crystal; space group; case; theory; remark; result
In2RuLa; Cmcm, no. 63; neutral In monovacancy, In-rich regime; ML-r2SCAN; -; ΔEf 1.72 eV
Zr; P6_3/mmc, no. 194; dilute In impurity; ML-r2SCAN; -; solution enthalpy referenced to the pure solute element -0.91 eV
ZnCN2; I-42d, no. 122; neutral Zn monovacancy, Zn-rich regime; ML-r2SCAN; -; ΔEf 4.90 eV
LiSiB3O7; P1, no. 1; temperature: 300 K; ML-r2SCAN+U; -; κ_lat without phonon-isotope scattering 11.2 W m-1 K-1
CoNb3As6O24; I4/mmm, no. 139; -; ML-r2SCAN+U; -; enthalpy of formation -1.80 eV/atom
NiRb2H3; Pbcn, no. 60; -; ML-r2SCAN; -; enthalpy of formation -0.18 eV/atom
CuAl(001) on a LuMg(111) substrate; -; -; ML-r2SCAN+rVV10; this method failed a lab check; work of separation per unit area 3.31 J/m2
Hf2MgBa2O7; C2/c, no. 15; substitutional Nb impurity at the Hf site; ML-HSE06; further charges may be stable; transition level ε(+1/0) measured from the VBM 3.82 eV
AlLaCaBaSe5; Fmmm, no. 69; Al vacancy diffusion, ion charge: 2, path: the easiest; ML-HSE06 on a learned potential's paths; -; migration barrier 1.24 eV
Al10Si2O19; Cmc2_1, no. 36; substitutional C impurity at the O site, defect formation energy minimized over growth conditions; ML-r2SCAN with HSE06 band edges; further charges may be stable; formation energy with the Fermi level at midgap 3.87 eV
osmium(0001) contact to single-layer zirconium diselenide; -; -; ML-r2SCAN+rVV10 with HSE06 band edges; this method failed a lab check; n-type Schottky barrier 0.39 eV
cubic PdSe2; -; -; ML-r2SCAN; -; shear elastic modulus 24.6 GPa